crystal  symmetry  case  theory  remark  result
GaV3O9  C2/c, No. 15  vanadium-site Mo, growth conditions giving the lowest defect formation energy  ML-r²SCAN with HSE06 band edges  further charges may be stable  E_form (E_F at midgap) -0.52 eV
NaMoO2  P-1, No. 2  Na self-interstitial, growth conditions giving the lowest defect formation energy  ML-r²SCAN with HSE06 band edges  further charges may be stable  E_form (E_F at midgap) 4.08 eV
Mg3Te2Se  Cc, No. 9  Mg-site Li, growth conditions giving the lowest defect formation energy  ML-r²SCAN+rVV10 with HSE06 band edges  further charges may be stable  E_form (E_F at midgap) 0.31 eV
SiO2 (silica)  I-42d, No. 122  Si-site P, growth conditions giving the lowest defect formation energy  ML-r²SCAN with HSE06 band edges  further charges may be stable  E_form (E_F at midgap) 0.10 eV
Cu2HgGeS4  Pmn21, No. 31  Hg-site La, growth conditions giving the lowest defect formation energy  ML-r²SCAN with HSE06 band edges  further charges may be stable  E_form (E_F at midgap) 1.33 eV
ordered AgAlSe1.5S0.5  C2, No. 5  Al-site vanadium, growth conditions giving the lowest defect formation energy  ML-r²SCAN with HSE06 band edges  further charges may be stable  E_form (E_F at midgap) 0.68 eV
SrY2Si3O10  P-1, No. 2  Si-site Al, growth conditions giving the lowest defect formation energy  ML-r²SCAN with HSE06 band edges  further charges may be stable  E_form (E_F at midgap) -0.07 eV
Ca4CdTe2Se3  P63/mmc, No. 194  Te-site H  an ML model of the study of a defect (r²SCAN+rVV10, against HSE06's band edges)  further charges may be stable  formation energy of the defect with the Fermi level at mid-gap, under growth conditions that favour it 1.90 eV
BaSr4Au2O8  I4/mmm, No. 139  Ba-site Y, growth conditions giving the lowest defect formation energy  ML-r²SCAN with HSE06 band edges  further charges may be stable  E_form (E_F at midgap) 1.73 eV
ordered CuGa0.5Al0.5Te2  I-4, No. 82  interstitial H atom  an ML model of the study of a defect (r²SCAN, against HSE06's band edges)  further charges may be stable  formation energy of the defect with the Fermi level at mid-gap, under growth conditions that favour it 1.72 eV
Ga2AlO4  R3m  interstitial H, in the growth that favours it most  ML-r²SCAN with HSE06 band edges  further charges may be stable  E_form (E_F at midgap) 1.11 eV
TiSn3O8  Immm, No. 71  Sn-site In, growth conditions giving the lowest defect formation energy  ML-r²SCAN with HSE06 band edges  further charges may be stable  E_form (E_F at midgap) 0.64 eV
Fe3RhO6  R-3, No. 148  Fe-site Mg  an ML model of the study of a defect (r²SCAN, against HSE06's band edges)  further charges may be stable  formation energy of the defect with the Fermi level at mid-gap, under growth conditions that favour it 0.30 eV
LuNbO4 (lutetium niobate)  C2/c, No. 15  Lu-site Cr, growth conditions giving the lowest defect formation energy  ML-r²SCAN with HSE06 band edges  further charges may be stable  E_form (E_F at midgap) 1.23 eV
brownmillerite Sr2ScGaO5  -  Sr-site Tl, growth conditions giving the lowest defect formation energy  ML-r²SCAN with HSE06 band edges  further charges may be stable  E_form (E_F at midgap) 0.97 eV
Ca5P3  Pnma  O on P's site, in the growth that favours it most  ML-r²SCAN+rVV10 with HSE06 band edges  further charges may be stable  E_form (E_F at midgap) 1.30 eV
SbO(AsO4)  P212121, No. 19  O-site F, growth conditions giving the lowest defect formation energy  ML-r²SCAN with HSE06 band edges  further charges may be stable  E_form (E_F at midgap) -0.22 eV
C10H15N5O2  P-1, No. 2  N-site Si, growth conditions giving the lowest defect formation energy  ML-r²SCAN with HSE06 band edges  further charges may be stable  E_form (E_F at midgap) 4.56 eV
Na2LiNbO4  P2/c, No. 13  O-site N, growth conditions giving the lowest defect formation energy  ML-r²SCAN with HSE06 band edges  further charges may be stable  E_form (E_F at midgap) 1.64 eV
MnLaAu3O7  P21  interstitial Cl  an ML model of the study of a defect (r²SCAN, against HSE06's band edges)  further charges may be stable  formation energy of the defect with the Fermi level at mid-gap, under growth conditions that favour it 3.03 eV
Ca5OS4  C2/m, No. 12  O self-interstitial, growth conditions giving the lowest defect formation energy  ML-r²SCAN with HSE06 band edges  further charges may be stable  E_form (E_F at midgap) 1.54 eV
ordered Mg0.2Hg0.4Cd0.4Te  I-4m2, No. 119  Te vacancy, growth conditions giving the lowest defect formation energy  ML-r²SCAN+rVV10 with HSE06 band edges  further charges may be stable  E_form (E_F at midgap) 1.38 eV
Ga3CuTePS2  P1  S vacancy, in the growth that favours it most  ML-r²SCAN with HSE06 band edges  further charges may be stable  E_form (E_F at midgap) 1.53 eV
CaCTeO6  P-4m2, No. 115  C-site N, growth conditions giving the lowest defect formation energy  ML-r²SCAN with HSE06 band edges  further charges may be stable  E_form (E_F at midgap) 3.12 eV
Pb5GeTi4O15  Cmm2, No. 35  Ge vacancy, growth conditions giving the lowest defect formation energy  ML-r²SCAN with HSE06 band edges  further charges may be stable  E_form (E_F at midgap) 0.94 eV
antiperovskite Sr3BiN  -  Sr-site Li, growth conditions giving the lowest defect formation energy  ML-r²SCAN+rVV10 with HSE06 band edges  further charges may be stable  E_form (E_F at midgap) 0.84 eV
LaGaO3 (lanthanum gallate)  Pnma, No. 62  O-site Cl, growth conditions giving the lowest defect formation energy  ML-r²SCAN with HSE06 band edges  further charges may be stable  E_form (E_F at midgap) 2.71 eV
C8H16Cl5NbO2  P-1, No. 2  Cl self-interstitial, growth conditions giving the lowest defect formation energy  ML-r²SCAN with HSE06 band edges  further charges may be stable  E_form (E_F at midgap) 1.56 eV
BaNd2Ir2H12Te  P-3m1, No. 164  Nd-site La  an ML model of the study of a defect (r²SCAN, against HSE06's band edges)  further charges may be stable  formation energy of the defect with the Fermi level at mid-gap, under growth conditions that favour it -0.01 eV
LiTaO3 (lithium tantalate)  R3c, No. 161  Ta-site Sc  an ML model of the study of a defect (r²SCAN, against HSE06's band edges)  further charges may be stable  formation energy of the defect with the Fermi level at mid-gap, under growth conditions that favour it 0.75 eV
YWN3  C2/c, No. 15  Y-site Mg  an ML model of the study of a defect (r²SCAN, against HSE06's band edges)  further charges may be stable  formation energy of the defect with the Fermi level at mid-gap, under growth conditions that favour it 2.56 eV
K2Tl2P2S6  C2/m  Zn on Tl's site, in the growth that favours it most  ML-r²SCAN+rVV10 with HSE06 band edges  further charges may be stable  E_form (E_F at midgap) 1.24 eV